Neural-network predictions (not calculations):

[ML-r2SCAN+rVV10] amorphous As23Se30Si20Te27 (remark: a learned potential made the glass): modulus of elasticity in tension = 15.6 GPa
[ML-r²SCAN] amorphous Co9Fe69P6Zr16 (remark: a learned potential made the glass; the modulus is about 15% above a fully relaxed glass's): modulus of elasticity in tension = 130 GPa
[ML-r²SCAN] amorphous Ni4Si12Y33Zr51 (remark: a learned potential made the glass; the modulus is about 15% above a fully relaxed glass's): modulus of elasticity in tension = 63 GPa
[ML-r2SCAN+rVV10] amorphous Ta2O5-Al2O3-P2O5 (14 mol% Al2O3 and 12 mol% P2O5, balance Ta2O5) (remark: a learned potential made the glass): modulus of elasticity in tension = 84 GPa
[ML-r2SCAN+rVV10] amorphous SiO2-SrO-B2O3-CaO (24.3 mol% SrO, 14.4 mol% CaO and 10.5 mol% B2O3, balance SiO2) (remark: a learned potential made the glass): modulus of elasticity in tension = 59 GPa
[ML-r2SCAN+rVV10] amorphous Ta2O5-ZrO2 (37.9 mol% Ta2O5, balance ZrO2) (remark: a learned potential made the glass): modulus of elasticity in tension = 111 GPa
[ML-r2SCAN+rVV10] amorphous Zn53Ga21As17Si9 oxide (remark: a learned potential made the glass): modulus of elasticity in tension = 85 GPa
[ML-r²SCAN] amorphous B31Fe58Ta11 (remark: a learned potential made the glass; the modulus is about 15% above a fully relaxed glass's): modulus of elasticity in tension = 205 GPa